Mg₃AsP₂Se₉ in P2₁2₁2₁ / ML-r²SCAN+rVV10 (remark: without LO-TO splitting) / highest-frequency Γ mode without LO–TO splitting 452 cm^-1
ordered Mg₀.₇₅Zn₀.₂₅GeAs₂ in P4̄ / ML-r²SCAN+rVV10 (remark: without LO-TO splitting) / highest-frequency Γ mode without LO–TO splitting 315 cm^-1
CsK3TaBr12 in I-42m / ML-HSEsol (remark: without LO-TO splitting) / highest-frequency Γ mode without LO–TO splitting 241 cm^-1
C2H8Fe2O8V2 in P21/c / ML-r²SCAN+rVV10 (remark: without LO-TO splitting) / highest-frequency Γ mode without LO–TO splitting 3605 cm^-1